Approximate values: calculated results with some random noise added.

We consider Ga on Si's site next to interstitial C in diamond cubic Si (Fd-3m), for which the approximate HSE06 hybrid DFT Eb for neutral pair from neutral constituents (> 0 is attractive) is 1.4 eV.
If you need the segregation energy at the most favorable site for Ti with Ni in solid solution (550 K), approximate r2SCAN meta-GGA gives -1.3 eV.
The predicted vacancy formation energy E_f for vacancy-assisted diffusion of substitutional copper on niobium sites in bcc Nb (Im-3m, #229), using approximate r2SCAN meta-GGA, is about 2.59 eV.
What does approximate r2SCAN meta-GGA give for the 3D migration energy Em (upper bound) of interstitial aluminum diffusion in 4H-SiC (P6_3mc, #186, q = +1)? 1.81 eV.
What does approximate HSE06 hybrid DFT give for the donor ionization energy (+/0) of Al on Hf's site next to In on Hf's site in monoclinic HfO2 (P21/c) (remark: the host may rearrange around Al_Hf–In_Hf(+1); a lower state of Al_Hf–In_Hf(+1) may be missing; the host may rearrange around Al_Hf–In_Hf(0))? about 5.6 eV.
Approximate r2SCAN meta-GGA predicts the E(Si site, 1st atomic layer of Si) − E(main interface site) for N in place of Ge or Si at the interface of Si0.5Ge0.5 on Si(110) (1.19×10¹⁴ per cm²) (remark: another sort of site lies lower; the alloy is an ordered stand-in) to be about -0.06 eV.
What does approximate r2SCAN with HSE06 band edges give for the p-type Schottky barrier of largely disordered Ti3La on an a-HfO2 substrate (remark: a learned potential made the glass; doubtful)? about 4.35 eV.
Within the approximate r2SCAN meta-GGA approximation, the Em (3D) for interstitial fluorine diffusion in fcc Ag (Fm-3m, #225) takes the value about 0.3 eV.
Within the approximate r2SCAN meta-GGA approximation, the 3D migration energy Em (upper bound) for He migration by the interstitial mechanism in SnO2 (P42/mnm, rutile, charge 0) takes the value 1.2 eV.
For a system consisting of a complex of carbon replacing silicon and a missing silicon atom in beta-Si3N4 (remark: C_Si–v_Si(-4) may not be converged; C_Si–v_Si can rearrange into a lower defect), the approximate HSE06 hybrid DFT metastable (3-/4-) defect level below the bottom of the conduction band is about 2.34 eV.
Checked the approximate PBE0 Eb for (C_N–Ga_Al) (q = -1) from C_N (q = -1) + Ga_Al (q = 0) (> 0 is attractive) for a complex of carbon replacing nitrogen and gallium replacing aluminum in wurtzite AlN (P6_3mc, #186) and got 0.33 eV.
